ML-r2SCAN+rVV10 on a learned potential's paths predicts that Ca migration by the interstitial mechanism in Ca3P14 (P21/c) (charge: 2, path: the easiest) has an activation barrier for hopping of 0.82 eV.

ML-HSE06 on a learned potential's paths predicts that migration of the S interstitial in hexagonal WMoS<sub>4</sub> (No. 187) (path: the easiest) has an activation barrier for hopping of 0.30 eV.

ML-r2SCAN on a learned potential's paths gives migration of the Ba interstitial in cubic Ba<sub>3</sub>SnC (No. 221) (path: the easiest) an activation barrier for hopping of 0.21 eV.

ML-r2SCAN on a learned potential's paths predicts that Nb vacancy hopping in hexagonal NbIn<sub>2</sub>W<sub>3</sub>C<sub>2</sub> (No. 194) (path: the easiest) has an activation barrier for hopping of 3.57 eV.

ML-r2SCAN on a learned potential's paths predicts that Sb vacancy hopping in triclinic SbBO<sub>3</sub> (No. 2) (ion charge: 3, path: the easiest) has an activation barrier for hopping of 1.29 eV.

ML-r2SCAN on a learned potential's paths predicts that Fe migration by the vacancy mechanism in FeNbO4 (P2/c) (charge: 3, path: the easiest) has an activation barrier for hopping of 1.97 eV.

ML-HSE06 on a learned potential's paths predicts that migration of the Ca interstitial in orthorhombic SrCa<sub>3</sub>Hf<sub>3</sub>O<sub>11</sub> (No. 33) (ion charge: 2, path: the easiest) has an activation barrier for hopping of 0.81 eV.

ML-r2SCAN on a learned potential's paths gives migration of the Zn interstitial in orthorhombic HgZnS<sub>2</sub> (No. 31) (ion charge: 2, path: the easiest) an activation barrier for hopping of 0.57 eV.

ML-r2SCAN on a learned potential's paths predicts that V_Pd migration in Mn2 Pd2 Y1 (#70) (path: the easiest) has an activation barrier for hopping of 0.96 eV.

ML-HSE06 on a learned potential's paths gives Cu vacancy hopping in orthorhombic BaCuScTe<sub>2</sub>O (No. 63) (ion charge: 1, path: the easiest) an activation barrier for hopping of 0.68 eV.

ML-r2SCAN on a learned potential's paths predicts that C migration by the vacancy mechanism in HgCTe (Pmma) (path: the easiest) has an activation barrier for hopping of 1.42 eV.

ML-r2SCAN on a learned potential's paths predicts that La migration by the vacancy mechanism in LaPtSn (P-62m) (path: the easiest) has an activation barrier for hopping of 2.10 eV.